About these data: all values are estimated by a machine-learned model of the named method and are neither calculated nor measured. Some random noise has been added.

System: substitutional In on the Si site at the junction of V3Pd (relaxed from COD 1523039) and Si(110) (remark: an idealized interface); functional: surrogate r2SCAN; interface segregation energy (referenced to the dopant inside the semiconductor, negative if the best interface site attracts it): -1.9 eV.
We consider a single B interstitial at the junction of TaSi2 and Ge(110) (remark: an idealized interface), for which the surrogate r2SCAN segregation energy per dopant atom is -2.9 eV.
Note that the surrogate HSE06 binding energy (separated minus paired, all defects neutral) for interstitial Li paired with substitutional Te on the O site at nearest-neighbour distance in crystalline InGaZnO4, with Ga and Zn ordered in rows is -0.6 eV.
The surrogate r2SCAN prediction for the best-site segregation energy of one Mo atom in an interstitial position at the boundary between Si(001) and a film of amorphous Y2O3 (remark: an idealized interface; a learned potential made the glass) is about 0.0 eV.
Using surrogate HSE06, we find that the interstitial trapping energy (energy before capture minus energy after, neutral charge states throughout) for the Cl interstitial held at a monovacancy with three Te substituted in its first shell in germanium is 2.3 eV.
Question: For Ag(111) on baddeleyite-type HfO2(111) with 2.1e14 atoms/cm² of Al trapped beneath the film (remark: not checked against measurements), what is the film-substrate work of separation (including relaxation, with the impurity remaining on the surface where it is more stable) in surrogate r2SCAN? Answer: 0.76 J/m².
We report the surrogate r2SCAN+rVV10 work of adhesion (energy per area to part the interface into relaxed surfaces, leaving the impurity where the energy is lower) for an overlayer of W(110) on SrO-ended SrTiO3(001) (cubic perovskite structure) with 1.2e15 B atoms per square centimetre at the buried interface (remark: this method failed a lab check: a work of adhesion's change between two substrates) as 1.7 J/m².
For the complex formed when one Cl atom in an interstitial position joins a single In2V defect in germanium, we find the surrogate HSE06 incremental binding energy (separate cluster and interstitial minus the combined complex, all neutral) to be about 2.8 eV.
The relaxed work of separation (cost per unit area of detaching the film, with the impurity on the more favourable face) that surrogate r2SCAN assigns to the Co(0001)/CeO2(111) (fluorite structure) interface after the addition of Cr at a coverage of 0.64 ML (remark: not checked against measurements) is about 3.05 J/m2.
The surrogate r2SCAN+rVV10 relaxed work of separation for In(101) on Al-ended γ-LiAlO2-type LiAlO2(101) with 10.8 H atoms per square nanometre where the two meet (remark: this method failed a lab check: a work of adhesion's change between two substrates) is 0.3 J/m².
The entry for the nearest-neighbour configuration of Sn at a site normally held by Si and the Au_i defect in Si records the surrogate HSE06 neutral-pair binding energy as -0.09 eV.
System: a vacancy left by a missing Si atom immediately neighbouring interstitial Cl in Si2N2O (Cmc21); functional: surrogate HSE06; pairing energy (isolated neutral defects minus neutral pair, positive if bound): 5.4 eV.
The surrogate HSE06 result for the neutral-state binding energy of the nearest-neighbour pair of substitutional Mg on the Ge site and substitutional Zr in germanium is about 1.5 eV.
What does surrogate r2SCAN give for the relaxed separation energy per unit area of an overlayer of Cu(001) on Fe2P-type Pd2Si(11-21) with 0.19 ML of N at the buried interface (remark: not checked against measurements)? 1.8 J/m2.
Question: For the Rh(111)/LiGaO2(010) (β-NaFeO2 structure) stack with a sheet density of 5.0e14 F atoms per cm² between the layers (remark: this method failed a lab check: a work of adhesion's change between two substrates), what is the relaxed work of separation (impurity left on the energetically preferred surface) in surrogate r2SCAN+rVV10? Answer: 1.6 J/m2.
The value we adopt for the surrogate r2SCAN+rVV10 work of separation (relaxed separated slabs minus the joined interface, per unit area, with the impurity on its preferred side) of a layer of Tl(0001) on a substrate of sinoite-type Si2N2O(110) with 1.4e15 F atoms per square centimetre sandwiched between them (remark: this method failed its lab check) is 1.71 J/m2.
